TiH2 on c-BN(001); ML-r²SCAN; interface energy 2.66 J/m^2
melt-quenched amorphous 31.2Y2O3·43.8SiO2·18.8Ta2O5·6.2Sc2O3; ML-r²SCAN (remark: a learned potential made the glass); formation energy per atom -3.34 eV atom⁻¹
Ga-doped Ru at 750 K; ML-r²SCAN; ΔG_seg at grain boundaries -0.53 eV
CaScBi3O7 (P1); ML-r2SCAN+U; electron band mass 0.64 m_0
a-Ni74Zr26; ML-r²SCAN (remark: a learned potential made the glass); formation energy per atom -0.29 eV atom⁻¹
tetragonal ordered Mg0.75Cd0.25S (P-4m2, tetragonal), Cd vacancy, under the most favorable growth conditions for the defect; ML-r2SCAN+rVV10 with HSE06 band edges (remark: further charges may be stable); ΔH_f (E_F = E_VBM + E_g/2) 2.19 eV
Fm-3m Ag(111) on P-6m2 InSe(0001); ML-r2SCAN+rVV10 with HSE06 band edges (remark: this method failed a lab check); electron Schottky barrier -0.27 eV
Pb(111) on LiF(110); ML-r2SCAN+rVV10 with HSE06 band edges; electron Schottky barrier 5.95 eV
NiAl(110) on Ti-ended PbTiO3(100); ML-r2SCAN+rVV10 with HSE06 band edges; electron Schottky barrier 0.55 eV
Sn8Au4Se11O11 (R-3m); ML-r2SCAN+U; estimated electronic band gap 0.36 eV
interface of In0.3125Ga0.6875As0.25Sb0.75 with AlGaSb (Al content 93.75%) grown on In0.25Al0.75As(001); ML-HSE06 with spin–orbit coupling (remark: this method failed a lab check); CBO (Al0.9375Ga0.0625Sb − In0.3125Ga0.6875As0.25Sb0.75) 0.11 eV
TaPd2Be (Fm-3m); ML-r²SCAN; bulk modulus 200 GPa
tetragonal La4Si2O7Se3 (I41/amd, tetragonal); ML-r²SCAN; static k value 19.2
Na2Li3CoO4 (Pnnm); ML-HSE; estimated electronic band gap 3.33 eV
rhombohedral In2CdS4 (R3m, rhombohedral), (11-20) surface plane; ML-r2SCAN+rVV10; surface formation energy 0.57 J/m^2
NaCaYMoO6 (P21); ML-r²SCAN; electron band mass 3.1 m_0